Rough figures, taken from calculations and perturbed at random

When the Y_{Hf}–Ta_{Hf} complex in monoclinic HfO2 is calculated with approximate HSE06, the binding energy (positive if they attract) (Ta_Hf(0) + Y_Hf(-1) → Ta_Hf–Y_Hf(-1)) is 0.73 eV.
When the Ni_{i}–N_{Si} complex in diamond cubic Si in Fd-3m is calculated with approximate HSE06 (remark: the host may rearrange around N_Si–Ni_i(0)), the binding energy (positive if they attract) (between neutral defects) is 0.64 eV.
When the S_{O}–Cu_{Zn} complex in wurtzite ZnO is calculated with approximate HSE06 (remark: Cu_Zn–S_O can rearrange into a lower defect), the binding energy (positive if they attract) (Cu_Zn(+1) + S_O(0) + h⁺ → Cu_Zn–S_O(+2)) is 1.07 eV.
When the O_{N}–Cd_{Ga} complex in wurtzite GaN in P63mc is calculated with approximate HSE06, the binding energy (positive if they attract) (Fermi level at mid-gap) is 0.72 eV.
When the N_{O}–La_{Zr} complex in baddeleyite (ZrO2) is calculated with approximate HSE06, the binding energy (positive if they attract) (La_Zr(-1) + N_O(+4) → La_Zr–N_O(+3)) is 0.73 eV.
We ran approximate HSE06 on a vacancy of Cd next to interstitial H in zinc-blende CdTe in F-43m and found that its binding energy (positive if they attract) (v_Cd(0) + H_i(+1) → v_Cd–H_i(+1)) is 0.59 eV.
When the V_{O}–Y_{Zr} complex in ZrSiO4 in I41/amd is calculated with approximate HSE06, the binding energy (positive if they attract) (Y_Zr(-1) + v_O(0) → Y_Zr–v_O(-1)) is -0.11 eV.
When Al on C's site next to Al on C's site in C in Fd-3m is calculated with approximate HSE06, the binding energy (positive if they attract) (between neutral defects) is 3.74 eV.